ML-HSE06 gives a missing F atom (v(F)) in BaCuF4 (I4/mcm) (remark: further charges may be stable) a charge-state transition level (1+/0) referenced to the VBM of 3.38 eV.